# Predictions of a model fitted to DFT (not simulated directly)

With ML-HSE, we obtain for interstitial H in AgZn2InSe4 in I-42m (remark: further charges may be stable) a (+/0) level relative to the valence band maximum of 1.5 eV.